Estimated by a model fitted to DFT

Compound  Functional  Work of interfacial separation [J m-2]
hcp Lu (10$\bar{1}$1) on top of cubic MgAg (110)  ML-r2SCAN+rVV10  2.28
P-6m2 MoP(10-10) on I4/mmm Mn2Au(110)  ML-r2SCAN+rVV10  2.79